Surrogate-model predictions for materials that may not exist

## trirutile MgSb₂O₆(101) contacted by monoclinic Pt₆Si₅(001)
ML-r2SCAN+rVV10 with HSE06 band edges results
remark: this method failed a lab check
ΦBn: 0.07 eV

## PbBaF₆ (R3̄), S-for-F substitution, in the growth that favours it most
ML-r2SCAN with HSE06 band edges results
remark: further charges may be stable
formation energy (EF = Eg/2): 5.89 eV

## junction between SrZrO₃ and KNbO₃, pseudomorphic on BiScO₃(001)
an ML model of a dielectric-dependent hybrid + SOC results
remark: this method failed a lab check
conduction-band edge of the second layer above that of the first layer: -2.50 eV

## SiBPO₅ (Pbam)
ML-r2SCAN+rVV10 results
predicted band gap: 5.41 eV

## PbBa₂SbO₆ (R3̄), (112̄0) face
ML-r²SCAN results
r2SCAN-calculated hydrogen adsorption energy ΔE_H: -1.26 eV

## AlY₃N₂ (P6₃/mmc)
ML-r²SCAN results
remark: without LO-TO splitting
ω_max(Γ): 497 cm-1

## MgRbF₃ (Pm3̄m)
ML-r²SCAN results
hole effective mass mh*: 4.6 mₑ

## Al₄MnCdSe₈ (P4̄)
ML-r2SCAN+rVV10 and HSE06 results
ε(0): 7.9

## Sn₅MgCa (Cmmm)
ML-r²SCAN results
plasma energy ħω_p: 5.82 eV

## ordered GeTe₀.₅S₁.₅ (I4̄), (100) face, from the bulk band edges
ML-HSE06 results
ionisation energy: 6.56 eV

## BeAg₂SiO₄ (C222₁), at 300 K
ML-r²SCAN results
κL (isotopically pure): 2.28 W m⁻¹ K⁻¹

## SnMnCu₂Te₄ (I4̄2m)
ML-r2SCAN+rVV10 results
hole effective mass mh*: 0.64 mₑ

## Sn (I4₁/amd), dilute Ca solute
ML-r²SCAN results
impurity solution energy relative to its pure element: -1.11 eV

## amorphous Al71Fe24Na5 oxide
ML-r²SCAN results
remark: a learned potential made the glass
dielectric constant κ (static): 9.8

## amorphous Ta61Si17La14Co8 oxide
ML-r2SCAN with HSE06's shift results
remark: a learned potential made the glass; this method failed a lab check
predicted Tauc bandgap Eg: 4.77 eV

## C40H26K2O8 (C2/c)
ML-HSE06 results
predicted band gap: 3.59 eV

## CuAu(101) deposited on LaAlO₃(101̄4)
ML-r2SCAN+rVV10 with HSE06 band edges results
ΦBn: 1.84 eV

## Ir₂Mn₃Ti₃Zr₃ (I4/mmm)
ML-r²SCAN results
predicted band gap: 0.00 eV

## a-Si₀.₅₂La₀.₃Hf₀.₁₈O₁.₈₅
ML-r2SCAN+rVV10 results
remark: a learned potential made the glass
elastic modulus: 81 GPa

## Ca3Zn3Pt2 (P-62m)
ML-r²SCAN results
compression modulus: 59 GPa

## RhCa₂ (C2/m)
ML-r2SCAN+rVV10 results
compression modulus: 34.9 GPa

## Sr₂P₂TeO₉ (P1̄)
ML-r²SCAN results
remark: without LO-TO splitting
ω_max(Γ): 1174 cm-1

## MoNiCa₂O₆ (P1̄)
ML-r2SCAN+U results
hole effective mass mh*: 4.2 mₑ

## Ag₃Rb₄Si₂₀ (P4̄3n), (210) face
ML-r²SCAN results
surface formation energy: 0.82 J/m2

## amorphous Sb69Ti31 oxide
ML-r²SCAN results
remark: a learned potential made the glass
form. energy: -2.08 eV atom⁻¹

## a-Si₀.₉₇Al₀.₀₃O₁.₉₉
ML-r²SCAN results
remark: a learned potential made the glass
form. energy: -2.92 eV atom⁻¹

## Zr3Se (P42/n), Se and Zr on each other's sites, charge: 0
ML-r²SCAN results
formation energy of a pair of neighbouring anti-site defects: 2.87 eV

## amorphous aluminum magnesium barium oxynitride (Mg/(Al+Mg+Ba) = 0.28, Ba/(Al+Mg+Ba) = 0.08, N/(N+O) = 0.13)
ML-r²SCAN results
remark: a learned potential made the glass
dielectric constant κ (static): 9.6

## Fe₃Si (P6₃/mmc), Fe and Si on each other's sites, charge: 0
ML-r²SCAN results
formation energy of a pair of neighbouring anti-site defects: 1.10 eV

## Al₃Mo₄V₂C₃ (C2/c)
ML-r²SCAN results
plasma energy ħω_p: 3.59 eV

## AgCdPS4 (Pna21), Cd vacancy, in the growth that favours it most
ML-r2SCAN with HSE06 band edges results
remark: further charges may be stable
formation energy (EF = Eg/2): 0.16 eV

## BeHg₂Te₃ (Cc), Hg-on-Be antisite defect
ML-HSE06 results
remark: further charges may be stable
(+/0) defect level above the top of the valence band: 0.01 eV